BaCu<sub>2</sub>Ge<sub>4</sub>S<sub>6</sub> (Pbca), F-for-S substitution | ML-DD-RSH-CAM (remark: further charges may be stable) | acceptor level (0/-) above E<sub>v</sub> 1.66 eV
Pnma Sb2S3(100) on Cmc21 Si2N2O(100) | ML-r2SCAN+rVV10 with HSE06 band edges | valence band lineup (Sb<sub>2</sub>S<sub>3</sub> measured from Si<sub>2</sub>N<sub>2</sub>O) 1.83 eV
Td-WTe<sub>2</sub>–single-layer Bi<sub>2</sub>Se<sub>3</sub> interface | ML-r2SCAN+rVV10 with HSE06 band edges (remark: this method failed a lab check) | barrier height Φ<sub>Bn</sub> -0.51 eV
V3NiP4 (Pm) | ML-GGA-PBEsol | elastic shear modulus 111 GPa
Ba<sub>2</sub>BeN<sub>2</sub> (I4/mmm), N self-interstitial | ML-r2SCAN with HSE06 band edges (remark: further charges may be stable) | acceptor level (0/-) above E<sub>v</sub> 1.06 eV
MnGaTaO<sub>6</sub> (P4<sub>2</sub>nm) | ML-r2SCAN+U (remark: without LO-TO splitting) | ω<sub>max</sub>(Γ) 844 cm⁻¹
CaPtAu<sub>3</sub> (Cmcm) | ML-r²SCAN | Drude plasma energy ħΩ_p 4.14 eV
Mg4Te3S (P3m1) | ML-r2SCAN+rVV10 | bulk modulus B 42.0 GPa
film of MnAs(10-10) [P6<sub>3</sub>/mmc] on ZrO<sub>2</sub>(111) [Fm-3m] | ML-r2SCAN+rVV10 with HSE06 band edges (remark: this method failed a lab check) | barrier height Φ<sub>Bn</sub> 1.46 eV
Cu<sub>3</sub>Au(111)–Li<sub>3</sub>PO<sub>4</sub>(010) interface | ML-r2SCAN+rVV10 with HSE06 band edges | barrier height Φ<sub>Bn</sub> 4.56 eV
Al<sub>2</sub>TeSe<sub>4</sub>(101) slab (I4/m), from the bulk band edges | ML-r2SCAN+rVV10 | ionisation energy 5.90 eV
Dy<sub>2</sub>MgPd<sub>2</sub>(112) slab (P4/mbm) | ML-r²SCAN | work function 3.43 eV
Sr<sub>2</sub>OSe (P4/nmm), Se-on-O antisite defect, at the defect's most favorable μ limit | ML-r2SCAN+rVV10 with HSE06 band edges (remark: further charges may be stable) | defect formation energy E^f for a mid-gap Fermi level 2.41 eV
EuMg<sub>3</sub>SiN<sub>4</sub> (I4<sub>1</sub>/a) | ML-r²SCAN | effective mass (holes) 25.3 m₀
Ta<sub>13</sub>Ti<sub>2</sub>(001) slab (P4<sub>2</sub>/mnm) | ML-r²SCAN | work function 3.88 eV
Sr<sub>5</sub>SnTe<sub>8</sub>W<sub>2</sub>Se<sub>2</sub> (C2/m) | ML-r2SCAN+rVV10 | electron effective mass m* 0.87 m₀
film of LuMg(110) [Pm-3m] on GaSb(110) [F-43m], fit 2 | ML-r2SCAN+rVV10 with HSE06 band edges (remark: this method failed a lab check) | barrier height Φ<sub>Bn</sub> 0.36 eV
Dy9ScIn8Ni3S30 (C2/m) | ML-r²SCAN (remark: without LO-TO splitting) | ω<sub>max</sub>(Γ) 364 cm⁻¹
Mn3Ge2O10 (C2/m) | ML-GGA-PBEsol | elastic shear modulus 96 GPa
Tb2HgTe4S (Pnma) | ML-r²SCAN | average lattice thermal conductivity κ<sub>L</sub> at room temperature without isotope scattering (Boltzmann transport equation, r2SCAN) 0.79 W/(m K)
UNi<sub>4</sub>Zn (F-43m) | ML-r²SCAN | bulk modulus B 176 GPa
Hf<sub>3</sub>OS<sub>5</sub> (Cm) | ML-r2SCAN+rVV10 | electron effective mass m* 0.77 m₀
ZnSn on amorphous HfO2 | ML-r²SCAN (remark: a learned potential made the glass) | work of separation W<sub>sep</sub> without relaxation 0.58 J/m2
KRbYNpSe<sub>4</sub> (P2/m) | ML-HSE06 with spin-orbit coupling where it matters, averaged at 300 K, over all directions | average hole effective mass (HSE06) 0.90 m₀
Sr<sub>5</sub>Sc<sub>2</sub>Nb<sub>2</sub>W<sub>2</sub>O<sub>19</sub> (P2<sub>1</sub>/c) | ML-r²SCAN | effective mass (holes) 4.1 m₀
KZnF<sub>3</sub>(110) [Pm-3m] on a NbO(100) [Pm-3m] substrate | ML-r2SCAN+rVV10 (remark: this method failed a lab check) | ideal work of separation 1.81 J/m2
TeS2O8 (P-1), (010) surface | ML-r2SCAN+rVV10 | ionisation energy 9.04 eV
CaAgP(010) slab (Pnma), from the bulk band edges | ML-r²SCAN | ionisation energy 3.49 eV
Cd<sub>4</sub>Te<sub>3</sub>I<sub>2</sub> (I-4m2) | ML-r²SCAN | effective mass (holes) 0.77 m₀
HgV2O2F8 (C2/m) | ML-r2SCAN+rVV10 | predicted energy band gap 3.38 eV
monolayer ZrS2 on ZrTe2 | ML-r2SCAN+rVV10 with HSE06 band edges (remark: this method failed a lab check) | barrier height Φ<sub>Bn</sub> 0.27 eV
AuScGa<sub>2</sub> (P-1) | ML-r²SCAN | Drude plasma energy ħΩ_p 3.57 eV